Estimated by a model fitted to DFT

P6/mmm LaZn5(10-10) on Cmce CoGe2(111) was studied in ML-estimated r2SCAN+rVV10, where its work of separation W$_{sep}$ equals 2.4 J/m2.
tetragonal Sn(100) on top of hexagonal Ti$_5$Si$_3$(0001) was studied in ML-estimated r2SCAN+rVV10, where its work of separation W$_{sep}$ equals 2.3 J/m2.
cubic Au(110) on top of tetragonal V$_3$S(110) was studied in ML-estimated r2SCAN+rVV10, where its work of separation W$_{sep}$ equals 2.6 J/m2.
Within ML-estimated r2SCAN+rVV10, cubic TbTe(100) on top of hexagonal MnAs(10$\bar{1}$0) is found to have a work of separation W$_{sep}$ of 1.3 J/m2.
Within ML-estimated r2SCAN+rVV10, tetragonal Ba$_2$PbO$_4$(001) on top of orthorhombic FeAs$_2$(101) is found to have a work of separation W$_{sep}$ of 1.3 J/m2.
Within ML-estimated r2SCAN+rVV10, cubic ScN(100) on top of monoclinic V$_2$O$_5$(001) is found to have a work of separation W$_{sep}$ of 1.1 J/m2.
Within ML-estimated r2SCAN+rVV10, cubic ZnS(110) on top of rhombohedral NdAlO$_3$(10$\bar{1}$4) is found to have a work of separation W$_{sep}$ of 0.9 J/m2.
Within ML-estimated r2SCAN+rVV10, cubic Mo(100) on top of orthorhombic Sr$_2$SnS$_4$(100) (remark: this method failed a lab check: work of separation) is found to have a work of separation W$_{sep}$ of 2.2 J/m2.
Fm-3m Au(111) on Fm-3m BaF2(110) was studied in ML-estimated r2SCAN+rVV10 (remark: this method failed a lab check: work of separation), where its work of separation W$_{sep}$ equals 0.4 J/m2.
orthorhombic LaGaO$_3$(001) on top of tetragonal MgGeP$_2$(110) was studied in ML-estimated r2SCAN+rVV10, where its work of separation W$_{sep}$ equals 1.6 J/m2.
cubic RhSi(110) on top of hexagonal Na$_3$Sb(0001) was studied in ML-estimated r2SCAN+rVV10 (remark: this method failed a lab check: work of separation), where its work of separation W$_{sep}$ equals 1 J/m2.
tetragonal TiGa$_3$(101) on top of cubic Rb$_2$SnCl$_6$(111) was studied in ML-estimated r2SCAN+rVV10 (remark: this method failed a lab check: work of separation), where its work of separation W$_{sep}$ equals 0.8 J/m2.